{"compound": "HoRu2Si2", "space_group": "I4/mmm", "system": "(001) surface plane", "method": "ML-r2SCAN", "specific surface energy [J/m²]": 1.7}
{"compound": "interface of Al0.75Ga0.25As0.1875P0.8125 with In0.0625Al0.9375As0.9375P0.0625 on a (001) GaP substrate", "method": "ML-HSE06 + SOC", "remark": "this method failed a lab check", "conduction band offset (In0.0625Al0.9375As0.9375P0.0625 relative to Al0.75Ga0.25As0.1875P0.8125) [eV]": -0.1}
{"compound": "Ti5Te4Se5", "space_group": "P-1", "method": "ML-r2SCAN+D4", "bulk modulus K [GPa]": 36}
{"compound": "BaAg2O3", "space_group": "Pmmn", "system": "(100) surface", "method": "ML-r2SCAN", "specific surface energy [J/m²]": 0.6}
{"compound": "WIr2Mg", "space_group": "P4/mmm", "method": "ML-r2SCAN", "bulk modulus K [GPa]": 238}
{"compound": "NaMgLa", "space_group": "Pnma", "system": "(001) surface plane", "method": "ML-r2SCAN", "E_vac − EF [eV]": 2.7}
{"compound": "Y2KF7", "space_group": "R-3m", "method": "ML-r2SCAN", "electron band mass [m₀]": 0.7}
{"compound": "VAsAl", "space_group": "Cmmm", "method": "ML-r2SCAN", "formation energy from the elements [eV atom⁻¹]": -0.4}